Values estimated by a neural network for possibly hypothetical materials (not simulated directly):

[ML-r2SCAN] ZnCs2As(100) slab (space group Pbcm): work function φ = 1.61 eV
[ML-r2SCAN+rVV10 with HSE06 band edges] BaTeS3 (space group Pnma), Ba vacancy (remark: further charges may be stable): (0/-1) level relative to the valence band maximum = 0.73 eV
[ML-r2SCAN+rVV10] amorphous P–H (57 at.% P and 43 at.% H, 1.506 g/cc) (remark: a learned potential made the glass): E-modulus = 21.5 GPa
[ML-r2SCAN] amorphous SiO2/HfO2 with an oxide layer of 75% Ta and 25% Al (remark: a learned potential made the glass; this method failed a lab check; the HfO2 is largely crystalline): threshold voltage shift = -0.032 V
[ML-r2SCAN] Cu host with S solute at T = 650 K: Gibbs energy of GB segregation = -0.97 eV
[ML-r2SCAN+rVV10] hexagonal MoTe2(0001) grown on orthorhombic ZnGeN2(010) (remark: this method failed a lab check): ideal work of separation (W_sep) = 0.41 J m⁻²
[ML-r2SCAN] Nb25Sr4Se40(11-1) slab (space group P2/m): E_ads of OOH (r2SCAN) = 2.25 eV
[ML-HSE06] amorphous Ge–As–Se (18 at.% Ge, 42 at.% As and 40 at.% Se) (remark: a learned potential made the glass): estimated gap without tail states = 1.92 eV
[ML-RPBE] CaSr7Ba5(13-1) slab (space group C2/m): RPBE adsorption energy of CH3 = 0.33 eV
[ML-r2SCAN+rVV10 with HSE06 band edges] orthorhombic K2PtS2(011) on cubic RbBr(100): valence band step from RbBr to K2PtS2 = 2.74 eV
[ML-r2SCAN+rVV10] amorphous Ni58Ga37Si5 oxide (remark: a learned potential made the glass): per-atom formation energy = -1.85 eV per atom
[ML-HSE06] W2NaO4F5(101) slab (space group P1), from the bulk band edges: E_vac − E_VBM = 9.92 eV